Surrogate-model predictions

iridium(111) on top of zinc fluoride (110)
functional: estimated r²SCAN+rVV10
remark: this method failed a lab check: a work of adhesion's change between two substrates
ideal work of separation: 0.69 J m-2

dicobalt boride (101) (I4/mcm)/Ru5Si3(010) (Pbam)
functional: estimated r²SCAN+rVV10
ideal work of separation: 4.23 J m-2

P213 PdGa(110) on Im-3m Nb(110)
functional: estimated r²SCAN+rVV10
ideal work of separation: 3.55 J m-2

C2/c Ta2O5(100) on P4/mmm Ca3BN3(110)
functional: estimated r²SCAN+rVV10
ideal work of separation: 1.56 J m-2

Pnma GeSe(001) on R-3m RbDyO2(10-14)
functional: estimated r²SCAN+rVV10
ideal work of separation: 0.56 J m-2

titanium disilicide (021) (Cmcm)/gallium arsenide (110) (F-43m)
functional: estimated r²SCAN+rVV10
remark: this method failed a lab check: work of separation
ideal work of separation: 1.2 J m-2

NdSF(001) (P4/nmm)/ScAlN2(110) (Pmc2_1) [wurtzite (10-10)]
functional: estimated r²SCAN+rVV10
ideal work of separation: 0.98 J m-2

Ti2AlN(10-10) (P6_3/mmc)/germanium monosulfide (100) (Pnma)
functional: estimated r²SCAN+rVV10
remark: this method failed a lab check: work of separation
ideal work of separation: 0.88 J m-2

ZrGeTe4(010) (Cmc2_1)/AlGaAs2(112) (P-4m2) [zincblende (110)]
functional: estimated r²SCAN+rVV10
ideal work of separation: 0.35 J m-2

LaRh2(111) (Fd-3m)/magnesium antimonate (101) (P4_2/mnm)
functional: estimated r²SCAN+rVV10
remark: this method failed a lab check: work of separation
ideal work of separation: 2.66 J m-2

tantalum carbide (100) (Fm-3m)/molybdenum disulfide (0001) (P6_3/mmc)
functional: estimated r²SCAN+rVV10
remark: this method failed a lab check: work of separation
ideal work of separation: 0.71 J m-2

diiron boride (101) (I4/mcm)/platinum diselenide (0001) (P-3m1)
functional: estimated r²SCAN+rVV10
ideal work of separation: 1.54 J m-2